Rh2Ba6PCl3 (space group #12) was studied in ML-r2SCAN meta-GGA, where its r²SCAN bandgap excluding SOC equals 1.1 eV.